Surrogate-model predictions

| Crystal | Theory | Remark | Work of separation [J/m²] |
|---|---|---|---|
| BeS (110) covered by cubic ZrO<sub>2</sub> (110) | estimated r2SCAN+rVV10 | - | 2.15 |
| monoclinic MoO<sub>2</sub> (100) covered by PtCoO<sub>2</sub> (0001) | estimated r2SCAN+rVV10 | - | 3.72 |
| TiO<sub>2</sub> (101) (I4<sub>1</sub>/amd) covered by Cu<sub>2</sub>SnTe<sub>3</sub> (010) | estimated r2SCAN+rVV10 | this method failed a lab check: work of separation | 0.27 |
| Pt<sub>2</sub>Si<sub>3</sub> (10-10) covered by ZrTe<sub>3</sub> (001) | estimated r2SCAN+rVV10 | - | 0.64 |
| Fm-3m Pt(100) on I4/mcm Ta2Ni(110) | estimated r2SCAN+rVV10 | - | 6.22 |
| TaSb<sub>2</sub> (20-1) covered by Ni (111) | estimated r2SCAN+rVV10 | - | 2.59 |
| Pm-3n V3Sb(110) on P21/m Ta2Se3(10-1) | estimated r2SCAN+rVV10 | - | 2.73 |
| MgAu (100) covered by Y<sub>2</sub>BiO<sub>2</sub> (101) | estimated r2SCAN+rVV10 | - | 1.31 |
| MoSe<sub>2</sub> (0001) covered by Ni<sub>3</sub>B (010) | estimated r2SCAN+rVV10 | this method failed a lab check: work of separation | 1.53 |
| cubic CdSe (111)A covered by Zr (0001) | estimated r2SCAN+rVV10 | this method failed a lab check: work of separation | 2.57 |
| B<sub>6</sub>As (10-11) covered by tetragonal GeO<sub>2</sub> (110) | estimated r2SCAN+rVV10 | - | 1.77 |
| ZrNi<sub>3</sub> (0001) covered by LaMg<sub>3</sub> (111) | estimated r2SCAN+rVV10 | - | 3.35 |
| I-4 Zr3Te(100) on Fm-3m Pt(110) | estimated r2SCAN+rVV10 | - | 5.4 |
| Pnma Co2Si(100) on C2/m As2Te3(201) | estimated r2SCAN+rVV10 | this method failed a lab check: work of separation | 2.72 |
| GaF<sub>3</sub> (10-14) covered by NbP (001) | estimated r2SCAN+rVV10 | this method failed a lab check: work of separation | 2.39 |
| Fm-3m CoSi2(111) on Fm-3m ZrN(100) | estimated r2SCAN+rVV10 | - | 2.34 |
| Na<sub>2</sub>Te (111) covered by CoB (001) | estimated r2SCAN+rVV10 | this method failed a lab check: work of separation | 0.84 |
| R-3m B6O(01-12) on P4/nmm BiOF(001) | estimated r2SCAN+rVV10 | - | 1.84 |
| RbBr (100) covered by ScAlN<sub>2</sub> (010) [wurtzite (10-10)] | estimated r2SCAN+rVV10 | - | 0.94 |
| ZnP<sub>2</sub> (001) covered by CdCN<sub>2</sub> (01-12) | estimated r2SCAN+rVV10 | - | 0.67 |
| Mo (110) covered by Ta<sub>5</sub>B<sub>6</sub> (010) | estimated r2SCAN+rVV10 | - | 6.33 |
| Fm-3m Ir(111) on Im-3m Ra(110) | estimated r2SCAN+rVV10 | - | 2.73 |
| TiO<sub>2</sub> (101) (I4<sub>1</sub>/amd) covered by TmMg (110) | estimated r2SCAN+rVV10 | this method failed a lab check: work of separation | 2.67 |
| Fm-3m Al(111) on Fm-3m Fe3Al(100) | estimated r2SCAN+rVV10 | - | 3.59 |
| δ-NbN (100) covered by LaTe (100) | estimated r2SCAN+rVV10 | - | 1.24 |
| SrMg<sub>2</sub>Bi<sub>2</sub> (10-11) covered by Ti (10-10) | estimated r2SCAN+rVV10 | this method failed a lab check: work of separation | 1.64 |
| Ba<sub>2</sub>BiSbO<sub>6</sub> (0001) covered by Ti (0001) | estimated r2SCAN+rVV10 | this method failed a lab check: work of separation | 3.15 |
| La (111) bonded to wurtzite-structured BeO (10−10) | estimated r2SCAN+rVV10 | this method failed a lab check: a work of adhesion's change between two substrates | 0.85 |
| Ir (111) bonded to olivine-structured BeAl<sub>2</sub>O<sub>4</sub> (101) | estimated r2SCAN+rVV10 | this method failed a lab check: a work of adhesion's change between two substrates | 1.27 |
| Rh (111) bonded to MgB-terminated aluminium diboride-structured MgB<sub>2</sub> (10−14) | estimated r2SCAN+rVV10 | this method has passed no lab check, and failed one on pairs that react | 3.85 |
| Pt (110) covered by Ti<sub>3</sub>InN (110) | estimated r2SCAN+rVV10 | - | 6.59 |
| BaMoO<sub>3</sub> (100) covered by δ-NbN (100) | estimated r2SCAN+rVV10 | - | 2.14 |